Estimates for ideal, clean interfaces

film of orthorhombic ScGe₂(021) on hexagonal Zr(101̄1)
functional: estimated r²SCAN+rVV10
work of separation: 3.29 J/m²

Pm-3m YbIn(100) on Fd-3m ZnCr2O4(100)
functional: estimated r²SCAN+rVV10
remark: this method failed a lab check: work of separation
work of separation: 3.09 J/m²

film of rhombohedral NaLuS₂(101̄4) on rhombohedral GaF₃(011̄2)
functional: estimated r²SCAN+rVV10
work of separation: 0.53 J/m²

film of hexagonal WC(101̄0) on monoclinic CoGe(100)
functional: estimated r²SCAN+rVV10
work of separation: 3.61 J/m²